Estimated by a model fitted to DFT

estimated HSE06 gives the S_O–F_O center in bixbyite indium sesquioxide (Ia-3, #206) (remark: shallow levels aren't counted) a (3+/+) charge transition level above the VBM of 1.23 eV.

estimated HSE06 predicts that the N_i–Zn_Al center in aluminum arsenide (remark: shallow levels aren't counted) has an acceptor ionization energy (0/−) of 0.96 eV.

ML-HSE06 gives Al on Si's site next to interstitial vanadium (V, which isn't a vacancy) in 4H-SiC (P63mc) (remark: shallow levels aren't counted) a (+/0) charge transition level above the VBM of 1.97 eV.

ML-HSE06 gives the In_Zr–Ge_Zr center in monoclinic zirconium oxide (remark: shallow levels aren't counted) a (+/0) charge transition level above the VBM of 0.53 eV.